Estimated by a model fitted to DFT

{"compound": "polar orthorhombic HfO2", "system": "nitrogen substituting for oxygen paired with a missing hafnium atom", "method": "ML-estimated HSE06", "remark": "shallow levels aren't counted", "thermodynamic -3/-5 level above the valence band [eV]": 3.08}